Estimates for ideal, clean interfaces

{"compound": "Cr (110) [Im-3m]/RuB₂ (001) [Pmmn] interface", "method": "estimated r²SCAN+rVV10", "ideal work of separation [J m⁻²]": 3.96}
{"compound": "I-43m Pd16S7(110) on Pm-3m HoTl(110)", "method": "estimated r²SCAN+rVV10", "ideal work of separation [J m⁻²]": 3.25}
{"compound": "Cs₂S₃ (010) [Cmc2₁]/BiI₃ (01-12) [R-3] interface", "method": "estimated r²SCAN+rVV10", "ideal work of separation [J m⁻²]": 0.46}
{"compound": "Nb₂Se₃ (10-1) [P2₁/m]/AcH₂ (111) [Fm-3m] interface", "method": "estimated r²SCAN+rVV10", "ideal work of separation [J m⁻²]": 1.32}